Surrogate-model predictions

compound  space group  case  method  remark  result
4H-SiC  P63mc, No. 186  scandium-nitrogen pair (Sc(C)–N(i))  estimated HSE06 hybrid DFT  shallow levels aren't counted  transition level above valence band (+2/+1) 0.78 eV
ferroelectric orthorhombic HfO2  -  scandium-nitrogen pair (Sc(Hf)–N(i))  ML-predicted HSE06 hybrid DFT  shallow levels aren't counted  transition level above valence band (+1/0) 2.21 eV
alpha-quartz SiO2  P3221  interstitial F next to interstitial O  ML-estimated HSE06 hybrid DFT  -  binding energy (positive if they attract) (F_i(0) + O_i(0) → F_i–O_i(0)) 1.91 eV